# Estimates from a network trained on simulations (not first-principles results)

[ML-r²SCAN] C1 N3 Ta1 Zr2 (space group Imm2): formation energy = -1.37 eV/atom
[ML-r²SCAN] Mo1 S10 Ta4 (space group Cm): formation energy = -1.16 eV/atom